Surrogate-model predictions

With ML-estimated r2SCAN+rVV10, we obtain for VB2 (10-12) [P6/mmm] on a HfSiO4 (110) [I4_1/amd] substrate (remark: this method failed a lab check: work of separation) an ideal work of separation (W_sep) of 1.16 J/m².
With ML-estimated r2SCAN+rVV10, we obtain for HgCdO2 (010) [C2/m] on an YCuS2 (100) [Pnma] substrate an ideal work of separation (W_sep) of 1.27 J/m².
Calculations on Mo3Si (110) [Pm-3n] on a BaZnF4 (010) [Cmc2_1] substrate with ML-estimated r2SCAN+rVV10 (remark: this method failed a lab check: work of separation) yield an ideal work of separation (W_sep) of 0.79 J/m².
Calculations on Fe4N (111) [Pm-3m] on a NbAs (101) [I4_1md] substrate with ML-estimated r2SCAN+rVV10 yield an ideal work of separation (W_sep) of 3.78 J/m².
Calculations on Fd-3m Ge(111) on P4/mmm K2PtCl4(100) with ML-estimated r2SCAN+rVV10 yield an ideal work of separation (W_sep) of 0.31 J/m².
Calculations on NdZn (110) [Pm-3m] on a ScS (100) [Fm-3m] substrate with ML-estimated r2SCAN+rVV10 yield an ideal work of separation (W_sep) of 1.23 J/m².
With ML-estimated r2SCAN+rVV10, we obtain for P4/nmm ThOSe(001) on F-43m SiC(110) an ideal work of separation (W_sep) of 0.45 J/m².
With ML-estimated r2SCAN+rVV10, we obtain for Mo2N (100) [I4_1/amd] on an OsSb2 (010) [Pnnm] substrate (remark: this method failed a lab check: work of separation) an ideal work of separation (W_sep) of 2.06 J/m².
Calculations on Pt3Te4 (0001) [R-3m] on a Th3N4 (0001) [R-3m] substrate with ML-estimated r2SCAN+rVV10 (remark: this method failed a lab check: work of separation) yield an ideal work of separation (W_sep) of 0.78 J/m².
Calculations on MgAg (111) [Pm-3m] on an Al2O3 (0001) [R-3c] substrate with ML-estimated r2SCAN+rVV10 (remark: this method failed a lab check: work of separation) yield an ideal work of separation (W_sep) of 2.49 J/m².
With ML-estimated r2SCAN+rVV10, we obtain for LaSn3 (110) [Pm-3m] on a FeP2 (010) [Pnnm] substrate (remark: this method failed a lab check: work of separation) an ideal work of separation (W_sep) of 1.96 J/m².
Calculations on Ni3Sn4 (20-1) [C2/m] on an YSi2 (11-20) [P6/mmm] substrate with ML-estimated r2SCAN+rVV10 yield an ideal work of separation (W_sep) of 2 J/m².